These calculated values have been blurred a little, so none is exact

Compound & Space group & Case & Theory & Remark & Result \\
\hline
2H-AlN & - & Zr_Al-Ti_Al associate & approximate HSE06 & - & charge-state transition level (0/-1) referenced to the VBM 5.02 eV \\
monoclinic HfO2 & P2_1/c, No. 14 & N_O-N_O associate & approximate HSE06 & - & complex binding energy (Fermi energy at the conduction band edge, positive = bound) -0.63 eV \\
α-Al2O3 & R-3c, No. 167 & Ti_Al-La_Al associate & approximate HSE06 & - & complex binding energy (Fermi energy at the conduction band edge, positive = bound) 0.16 eV \\
4H-SiC & P6_3mc, No. 186 & O_i-Si_C associate & approximate HSE06 & the host may rearrange around Si_C–O_i(+4); Si_C–O_i(+4) may not be converged & complex binding energy (Si_C^{+1} + O_i^{+1} + 2 h⁺ -> (Si_C-O_i)^{+4}, positive = bound) 2.87 eV \\